Properties predicted by machine learning for possibly hypothetical materials.

Compound & Symmetry & Method & Highest phonon frequency [cm-1] \\
\hline
orthorhombic Ga3Cd2MgSb3S3 & Pna2_1 & ML-r2SCAN meta-GGA & 359 \\
monoclinic Ac3Sr5K3TeS10 & P2_1 & ML-r²SCAN+rVV10 & 286 \\
cubic sodium magnesium trifluoride & - & ML-r2SCAN meta-GGA & 636 \\
triclinic Nd28C2O41 & P-1 & ML-r2SCAN meta-GGA & 980 \\
CuScO(PO4) & Pnma & ML-r²SCAN+U & 1197 \\
half-Heusler SnIrNb & - & ML-r2SCAN meta-GGA & 251 \\
Mn(SeH)I & Pnma & ML-r²SCAN+U+rVV10 & 2184 \\
cubic nickel iron selenide Ni3FeSe4 & P-43m & ML-r2SCAN meta-GGA & 280 \\
orthorhombic PdP2O6 & Pmna & ML-r2SCAN meta-GGA & 1280 \\
tetragonal Co2Ag5S4Br & I4mm & ML-r2SCAN meta-GGA & 360 \\
trigonal CdO2C2N2 & P-3m1 & ML-r²SCAN+rVV10 & 2277 \\
KCa2Cr2AgF12 & P-31c & ML-r²SCAN+U & 612 \\
tetragonal radium oxide RaO2 & I4/mmm & ML-r2SCAN meta-GGA & 889 \\
tetragonal calcium dioxide & I4/mmm & ML-r2SCAN meta-GGA & 936 \\
tetragonal thallium bismuth molybdenum oxide TlBiMo2O8 & P4/nnc & ML-r2SCAN meta-GGA & 944 \\
monoclinic magnesium dicarbide & C2/m & ML-r2SCAN meta-GGA & 2062 \\
Ba5Nb4O15 & P-3c1 & ML-r2SCAN meta-GGA & 849 \\
monoclinic arsenic(III) oxychloride & P2_1/c & ML-r2SCAN meta-GGA & 797 \\
trigonal chromium sesquioxide & P-3m1 & ML-r2SCAN meta-GGA & 726 \\
Ta2Ru3Sn2 & R3m & ML-r2SCAN meta-GGA & 277 \\
ZnNi2P & Pnma & ML-r2SCAN meta-GGA & 427 \\
orthorhombic barium calcium zirconium sulfide BaCa2Zr2S7 & Imm2 & ML-r2SCAN meta-GGA & 430 \\
monoclinic Mo4H5FO2 & P2_1/c & ML-r²SCAN+rVV10 & 2057 \\
NbGeSe3 & R-3 & ML-r²SCAN+rVV10 & 325 \\